A fitted model's guesses for real and hypothetical materials (not calculations).

ML-HSE06 run on magnesium cyanamide (R-3m) finished: estimated band gap = 5.2 eV
ML-HSE06 run on SIBr (Pna2_1) finished: estimated band gap = 2.2 eV